Surrogate-model predictions

1. cubic TaC(100)/L21 Co2FeAl(100): estimated r2SCAN+rVV10 work of separation 3.16 J/m²
2. tetragonal ZnF2(100)/orthorhombic Sr2Ta2O7(010): estimated r2SCAN+rVV10 work of separation 0.64 J/m²
3. rock salt-structured NaCl(001) with a Pt(001) overlayer: estimated r2SCAN+rVV10 (remark: this method failed a lab check: a work of adhesion's change between two substrates) work of separation 0.59 J/m²
4. hexagonal LaGa2(0001)/trigonal Li2CeP2(0001): estimated r2SCAN+rVV10 (remark: this method failed a lab check: work of separation) work of separation 2.04 J/m²
5. orthorhombic AgCuS(100)/cubic AgBr(111): estimated r2SCAN+rVV10 work of separation 0.55 J/m²
6. fcc Ag(110)/tetragonal Sn(110): estimated r2SCAN+rVV10 work of separation 1.83 J/m²
7. R-3c PrAlO3(01-12) on Fd-3m Si(110): estimated r2SCAN+rVV10 work of separation 1.68 J/m²
8. cubic ThN(100)/hexagonal NbSe2(0001): estimated r2SCAN+rVV10 work of separation 2.35 J/m²
9. Fm-3m PtIn2(110) on R-3m As(0001): estimated r2SCAN+rVV10 work of separation 0.82 J/m²
10. cubic NbO(100)/cubic YB6(111): estimated r2SCAN+rVV10 work of separation 2.86 J/m²
11. P4/mmm MnAl(001) on Fm-3m Cu(111): estimated r2SCAN+rVV10 work of separation 3.14 J/m²
12. hexagonal WC(11-20)/fcc Ni(100): estimated r2SCAN+rVV10 work of separation 4.79 J/m²
13. orthorhombic YSi(010)/rhombohedral Pt2Te3(0001): estimated r2SCAN+rVV10 work of separation 1.33 J/m²
14. Ia-3 Sc2O3(100) on I4/mmm Ba2ZrS4(001): estimated r2SCAN+rVV10 work of separation 0.92 J/m²
15. body-centered tetragonal In(110)/marcasite-type NiSb2(110): estimated r2SCAN+rVV10 work of separation 1.68 J/m²
16. Fm-3m Pb(100) on P-3m1 SiTe2(01-11): estimated r2SCAN+rVV10 work of separation 0.45 J/m²
17. cubic Laves phase PrPt2(100)/cubic LaPb3(100): estimated r2SCAN+rVV10 work of separation 2.16 J/m²
18. tetragonal W2B(001)/fluorite-type PtIn2(111): estimated r2SCAN+rVV10 work of separation 2.96 J/m²
19. P6/mmm BaAg5(11-21) on Pmn21 WTe2(001): estimated r2SCAN+rVV10 work of separation 0.83 J/m²
20. β-NaFeO2-structured MgSiN2(100) with a Tl(0001) overlayer: estimated r2SCAN+rVV10 (remark: this method failed its lab check) work of separation 0.91 J/m²
21. orthorhombic perovskite-structured NaTaO3(010) with a CuZn(110) overlayer: estimated r2SCAN+rVV10 (remark: this method failed a lab check: a work of adhesion's change between two substrates) work of separation 0.62 J/m²
22. C15 ScNi2(111)/cubic TiCoSb(100): estimated r2SCAN+rVV10 (remark: this method failed a lab check: work of separation) work of separation 2.94 J/m²
23. monoclinic Pt3Si(110)/cubic PbTe(100): estimated r2SCAN+rVV10 (remark: this method failed a lab check: work of separation) work of separation 1.43 J/m²
24. tetragonal CoSn2(101)/orthorhombic Sr2Sn(100): estimated r2SCAN+rVV10 (remark: this method failed a lab check: work of separation) work of separation 1.12 J/m²